Machine-learning estimates, not calculations

ML-predicted r2SCAN+rVV10 run on Pnma Ca2Si(001) on Pca21 HfO2(100) finished: work of separation = 1.3 J m⁻²
ML-predicted r2SCAN+rVV10 run on Al(111) on top of Ti-terminated Ti3AlC2(0001) (remark: this method has passed no lab check, and failed one on pairs that react) finished: work of separation = 3.68 J m⁻²